Machine-learning estimates, not calculations

P63/mmc Ti2AlC(0001) on Pnma GdGaO3(110) | ML-estimated r²SCAN+rVV10 (remark: this method failed a lab check: work of separation) | ideal work of separation 3.3 J/m²
LaRh2 (100)/LaPt2 (110) | ML-estimated r²SCAN+rVV10 | ideal work of separation 2.9 J/m²
GaS (0001)/MgF2 (101) | ML-estimated r²SCAN+rVV10 | ideal work of separation 0.2 J/m²
WSi2 (110)/In (001) | ML-estimated r²SCAN+rVV10 | ideal work of separation 1.8 J/m²
Hf2Ge (112)/Co2MnSn (111) | ML-estimated r²SCAN+rVV10 | ideal work of separation 4.3 J/m²
TiC (100)/Sr (10-10) | ML-estimated r²SCAN+rVV10 | ideal work of separation 1.5 J/m²
film of CuAu (101) on PdCoO2 (01−12) | ML-estimated r²SCAN+rVV10 (remark: this method has passed no lab check, and failed one on pairs that react) | ideal work of separation 1.8 J/m²
FeRh (100)/Ba3GeO (010) | ML-estimated r²SCAN+rVV10 (remark: this method failed a lab check: work of separation) | ideal work of separation 1.3 J/m²
TaMoN (001)/ZrGe2 (001) | ML-estimated r²SCAN+rVV10 | ideal work of separation 1.6 J/m²
YGa2 (0001)/WC (10-10) | ML-estimated r²SCAN+rVV10 | ideal work of separation 3.9 J/m²
film of Al (111) on VB (111) | ML-estimated r²SCAN+rVV10 (remark: this method has passed no lab check, and failed one on pairs that react) | ideal work of separation 3.5 J/m²
MnAs (10-11)/InVO4 (010) | ML-estimated r²SCAN+rVV10 (remark: this method failed a lab check: work of separation) | ideal work of separation 1.2 J/m²
Al (111)/ThIr5 (10-10) | ML-estimated r²SCAN+rVV10 | ideal work of separation 4.2 J/m²
Zr2Ni (110)/BaAgP (0001) | ML-estimated r²SCAN+rVV10 (remark: this method failed a lab check: work of separation) | ideal work of separation 1.4 J/m²
NiSi (111)/Rh (110) | ML-estimated r²SCAN+rVV10 | ideal work of separation 5.3 J/m²
GaSb (111)B/Rb2O (111) | ML-estimated r²SCAN+rVV10 | ideal work of separation 1 J/m²
MgAu (110)/hexagonal CdS (11-20) | ML-estimated r²SCAN+rVV10 (remark: this method failed a lab check: work of separation) | ideal work of separation 0.9 J/m²
Ge2Sb2Te5 (0001)/KCuO2 (010) | ML-estimated r²SCAN+rVV10 | ideal work of separation 0.2 J/m²
KHgF3 (100)/GdNbO4 (110) | ML-estimated r²SCAN+rVV10 | ideal work of separation 1.6 J/m²
MgF2 (100)/Ho2O2Se (01-11) | ML-estimated r²SCAN+rVV10 | ideal work of separation 0.7 J/m²
Y3Ge5 (011)/YPd3 (100) | ML-estimated r²SCAN+rVV10 | ideal work of separation 3.3 J/m²
Zr3Te (100)/MgBe2N2 (10-11) | ML-estimated r²SCAN+rVV10 (remark: this method failed a lab check: work of separation) | ideal work of separation 1.2 J/m²
I4/mcm CoSn2(100) on F-43m BeS(110) | ML-estimated r²SCAN+rVV10 (remark: this method failed a lab check: work of separation) | ideal work of separation 0.4 J/m²
CuTe (001)/Zr2Si (101) | ML-estimated r²SCAN+rVV10 | ideal work of separation 1.5 J/m²